Estimates, from a fitted model

Columns: ML-estimated ionization energy [electron volts]; ML-estimated band gap [eV]
Zn₀.₇Sn₁.₃N₂ = 5.66 1.39
BaGdInO₄ (space group #14) = 5.85 3.94
Ge₂S₃ (space group #62) = 6.05 2.27
Rb₃Bi₂F₉ (space group #164) = 7.46 4.75
Ir₀.₆₄₉₉Rh₀.₀₂₀₁Se₂ = 5.28 0.62
ZrS₀.₄₉Se₁.₅₁ = 6.37 1.25
Cu₃BiSe₃ = 5.02 0.84
Sr₃In₃P₅ = 4.51 1.18
Ti₀.₈₀₅₆Ge₀.₂₀₁₄Se₂ (space group #164) = 5.88 0.16
Tl₄SnGeS₅ = 5.19 1.90
AlGa₃NS₂Cl₅ = 7.65 4.10
Ca2PbI6 = 6.94 3.60
CH₅N₂SnCl₃ = 6.83 3.42
AgGaNd4S8 (space group P-42m) = 6.04 2.41
Ge₃P₄ = 5.62 1.15
Eu₃AlAg₃P₄ = 3.81 0.85